The numbers that follow are not calculations or measurements: all are machine-learned estimates of what the specified method would give. Some random noise has been added.

The predicted E_bind (> 0 is attractive) for neutral pair from neutral constituents for a complex of a substitutional Bi dopant and a substitutional Cl dopant in diamond cubic silicon, using ML-estimated HSE06, is about 1.3 eV.
When the Be(Ge)-Ag(i) associate in zinc-blende SiGe (F-43m, ordered arrangement of the alloy atoms) is treated with ML-estimated HSE06, the E_bind (neutral defects, isolated defects minus complex) is 1.2 eV.
Our ML-estimated HSE06 estimate of the interstitial trapping energy for a single Al interstitial trapped by a cluster of three C substituted next to a vacancy in Si (remark: all defects neutral) is 6.1 eV.
For a system consisting of the Ta2AlC/Si(001) heterointerface hosting Bi on the Si sublattice (remark: an idealized interface), the ML-estimated r²SCAN segregation energy is about -0.8 eV.
